Predictions of a model fitted to DFT for possibly hypothetical materials (not calculations)

- Gd3NbO7 (010) on a BiS2 (10-1) substrate: ML-r²SCAN+rVV10 (remark: this method failed a lab check) work of separation 1.0 J m-2
- cubic CdS (110) on a Ca2Sn (100) substrate: ML-r²SCAN+rVV10 (remark: this method failed a lab check) work of separation 1.5 J m-2
- LuIr2 (111) on a CoCr2O4 (100) substrate: ML-r²SCAN+rVV10 (remark: this method failed a lab check) work of separation 3.9 J m-2
- AuSn4 (010) on a CaCN2 (11-20) substrate: ML-r²SCAN+rVV10 (remark: this method failed a lab check) work of separation 0.5 J m-2
- Im-3m Li(100) on P-4m2 CdZnTe2(100) [zincblende (110)]: ML-r²SCAN+rVV10 (remark: this method failed a lab check) work of separation 1.2 J m-2
- MgO (100) on a TiSi2 (111) (Fddd) substrate: ML-r²SCAN+rVV10 (remark: this method failed a lab check) work of separation 0.6 J m-2
- Sb2S3 (100) on a KHoS2 (0001) substrate: ML-r²SCAN+rVV10 (remark: this method failed a lab check) work of separation 0.3 J m-2
- Fm-3m PbS(111) on P-4m2 InGaP2(001) [zincblende (100)]: ML-r²SCAN+rVV10 (remark: this method failed a lab check) work of separation 0.8 J m-2
- C2221 Y3TaO7(100) on F-43m InAs(110): ML-r²SCAN+rVV10 (remark: this method failed a lab check) work of separation 0.8 J m-2
- Pm-3m Sr3BiN(100) on Pm-3m TiIr3(100): ML-r²SCAN+rVV10 (remark: this method failed a lab check) work of separation 2.6 J m-2
- Nb2O5 (111) on a Hf2N2Te (01-11) (P-3m1) substrate: ML-r²SCAN+rVV10 (remark: this method failed a lab check) work of separation 1.2 J m-2
- GeS (100) on a HgPo (110) substrate: ML-r²SCAN+rVV10 (remark: this method failed a lab check) work of separation 0.4 J m-2
- tetragonal MoO2 (100) on an InP (110) substrate: ML-r²SCAN+rVV10 (remark: this method failed a lab check) work of separation 0.6 J m-2
- C2/m AlNbO4(001) on Fm-3m KH(100): ML-r²SCAN+rVV10 (remark: this method failed a lab check) work of separation 0.5 J m-2
- ZnF2 (110) on an Ag2SiO3 (010) substrate: ML-r²SCAN+rVV10 (remark: this method failed a lab check) work of separation 1.1 J m-2
- Zr3AlN (010) on a TaSi2 (0001) substrate: ML-r²SCAN+rVV10 (remark: this method failed a lab check) work of separation 4.3 J m-2